## Mn(NH3)2I2 (C2/m)
ML-r2SCAN+U+rVV10 shifted to the HSE06 gap results
Abbe number: 26.3

## Y3ScSe6 (R-3)
ML-r2SCAN+rVV10 shifted to the HSE06 gap results
Abbe number: 9.2

## Na2GeI4 (Pbam)
ML-r2SCAN+U shifted to the HSE06 gap results
Abbe number: 9.9

## Ca3NiTeO6 (R-3c)
ML-r2SCAN+U shifted to the HSE06 gap results
Abbe number: 22.9

## Rb5TlI6 (rubidium thallium iodide) (C2/m)
ML-r2SCAN+rVV10 shifted to the HSE06 gap results
Abbe number: 22.1

## BaYAuO3 (Cmcm)
ML-r2SCAN shifted to the HSE06 gap results
Abbe number: 20.7

## Cs2SrAgPb3Br11 (P1)
ML-r2SCAN+rVV10 shifted to the HSE06 gap results
Abbe number: 15.4

## K2Al6Cd3FeO15 (Cm)
ML-r2SCAN+U shifted to the HSE06 gap results
Abbe number: 17.6

## SbBO3 (P21/c)
ML-r2SCAN with independent particles and HSE06's gap results
Abbe number: 28.2

## Rb3Mg2Cl7 (rubidium magnesium chloride) (I4/mmm)
ML-r2SCAN+rVV10 shifted to the HSE06 gap results
Abbe number: 52.3

## P3O7F (Cmmm)
ML-r2SCAN shifted to the HSE06 gap results
Abbe number: 88

## Na2NiCl4 (Pbam)
ML-r2SCAN shifted to the HSE06 gap results
Abbe number: 36.2